{"formula": "Mn2Se4Zn (210) surface", "sg": "#227", "xc": "ML-r2SCAN+rVV10", "work function [eV]": 5.4}
{"formula": "CaNi (11-20) surface", "sg": "#194", "xc": "ML-PBEsol", "work function [eV]": 2.9}
{"formula": "CoNiRuW (010) surface", "sg": "#47", "xc": "ML-r2SCAN", "work function [eV]": 4.6}
{"formula": "Pb3Rh5 (111) surface", "sg": "#55", "xc": "ML-r2SCAN", "work function [eV]": 4.2}